Within ML-r2SCAN with HSE06 band edges, In on Ag's site in AgInS2 (Pna21) (in the growth that favours it most) (remark: further charges may be stable) is found to have an E_f(q = 0, EF = E_VBM) of 1.55 eV.